ML-DFT-r2SCAN gives ordered B2Al0.5Ga0.5 (I422) a ρλ figure of merit along the worst transport axis of 22.8 ×10⁻¹⁶ Ω m².
ML-DFT-r2SCAN gives Au3Ti3In2 (Amm2) a ρλ figure of merit along the worst transport axis of 73 ×10⁻¹⁶ Ω m².
ML-DFT-r2SCAN predicts that ScNi2Al (P4/mmm) has a ρλ figure of merit along the worst transport axis of 9.9 ×10⁻¹⁶ Ω m².
ML-DFT-r2SCAN predicts that manganese diboride (P6/mmm) has a ρλ figure of merit along the worst transport axis of 48.8 ×10⁻¹⁶ Ω m².
ML-DFT-r2SCAN predicts that Cu2SnIrRh8 (C2/m) has a ρλ figure of merit along the worst transport axis of 14.4 ×10⁻¹⁶ Ω m².
ML-DFT-r2SCAN predicts that ScHf2Zr5 (I4/mmm) has a ρλ figure of merit along the worst transport axis of 9.3 ×10⁻¹⁶ Ω m².
ML-r²SCAN+rVV10 predicts that CoMnSe3 (C2/m) has a ρλ figure of merit along the worst transport axis of 69 ×10⁻¹⁶ Ω m².
ML-DFT-r2SCAN gives Rh3Ir2Pd (P4/mmm) a ρλ figure of merit along the worst transport axis of 7.4 ×10⁻¹⁶ Ω m².
ML-DFT-r2SCAN predicts that Hf10Ag2Ru9Pt3 (P2/m) has a ρλ figure of merit along the worst transport axis of 48.5 ×10⁻¹⁶ Ω m².
ML-DFT-r2SCAN predicts that Fe2HfN3 (C2/c) has a ρλ figure of merit along the worst transport axis of 80 ×10⁻¹⁶ Ω m².
ML-DFT-r2SCAN gives Ir6Ge5B2 (Immm) a ρλ figure of merit along the worst transport axis of 53 ×10⁻¹⁶ Ω m².
ML-DFT-r2SCAN gives Sc2Al3ZnNi4 (Immm) a ρλ figure of merit along the worst transport axis of 18.9 ×10⁻¹⁶ Ω m².
ML-DFT-r2SCAN gives Ca4Zn7Ga16Ni4As (P4/mmm) a ρλ figure of merit along the worst transport axis of 54 ×10⁻¹⁶ Ω m².
ML-DFT-r2SCAN gives Sc6PtSb2 (P21/m) a ρλ figure of merit along the worst transport axis of 63 ×10⁻¹⁶ Ω m².
ML-DFT-r2SCAN gives Hf2GaN (R3m) a ρλ figure of merit along the worst transport axis of 22.3 ×10⁻¹⁶ Ω m².
ML-DFT-r2SCAN predicts that La4Cu9Sn10Pd (Pm) has a ρλ figure of merit along the worst transport axis of 46.3 ×10⁻¹⁶ Ω m².
ML-DFT-r2SCAN gives HfRh9 (C2/m) a ρλ figure of merit along the worst transport axis of 10.4 ×10⁻¹⁶ Ω m².
ML-r²SCAN+rVV10 gives SrAg3Bi2 (C2/m) a ρλ figure of merit along the worst transport axis of 70 ×10⁻¹⁶ Ω m².
ML-DFT-r2SCAN predicts that Cu2PdIr (P21/m) has a ρλ figure of merit along the worst transport axis of 17.1 ×10⁻¹⁶ Ω m².
ML-DFT-r2SCAN predicts that Sr3Ca3Al3Ag3Pt7 (I4mm) has a ρλ figure of merit along the worst transport axis of 42.6 ×10⁻¹⁶ Ω m².
ML-DFT-r2SCAN gives Ti8FeAu3 (P4/mmm) a ρλ figure of merit along the worst transport axis of 47.1 ×10⁻¹⁶ Ω m².
ML-DFT-r2SCAN gives NbMo3Ir (P21/m) a ρλ figure of merit along the worst transport axis of 13.0 ×10⁻¹⁶ Ω m².
ML-DFT-r2SCAN gives Ti3SnCO (P-3m1) a ρλ figure of merit along the worst transport axis of 41.1 ×10⁻¹⁶ Ω m².
ML-DFT-r2SCAN predicts that Ba8Pt4Ag (Cm) has a ρλ figure of merit along the worst transport axis of 70 ×10⁻¹⁶ Ω m².
ML-r²SCAN+rVV10 gives CaPdAuSb2 (P21/m) a ρλ figure of merit along the worst transport axis of 38.8 ×10⁻¹⁶ Ω m².
ML-DFT-r2SCAN predicts that Hf2Pt3AgAl4 (P-4m2) has a ρλ figure of merit along the worst transport axis of 22.8 ×10⁻¹⁶ Ω m².
ML-DFT-r2SCAN gives La3Zr5MnP5 (P-3m1) a ρλ figure of merit along the worst transport axis of 67 ×10⁻¹⁶ Ω m².
ML-DFT-r2SCAN gives V2Co7PtRh14 (P4/mmm) a ρλ figure of merit along the worst transport axis of 16.2 ×10⁻¹⁶ Ω m².
ML-DFT-r2SCAN gives GdHf3MgIr4Pt3 (P4/nmm) a ρλ figure of merit along the worst transport axis of 32.8 ×10⁻¹⁶ Ω m².
ML-DFT-r2SCAN predicts that La2Pd3Al4Ge (P-4m2) has a ρλ figure of merit along the worst transport axis of 43.7 ×10⁻¹⁶ Ω m².
ML-DFT-r2SCAN gives Y2Ho2ZnCo4Sn (Immm) a ρλ figure of merit along the worst transport axis of 52 ×10⁻¹⁶ Ω m².
ML-DFT-r2SCAN predicts that SrCa2Pd (Cmcm) has a ρλ figure of merit along the worst transport axis of 37.8 ×10⁻¹⁶ Ω m².